Cr-Pd-Pt compound CrPd2Pt9 (space group P4/mmm) by ML-r2SCAN -> reflectivity at the dip wavelength 65.9 %
ZrMg3Cu2 (space group P63/mmc) by ML-r2SCAN -> reflectivity at the dip wavelength 49.6 %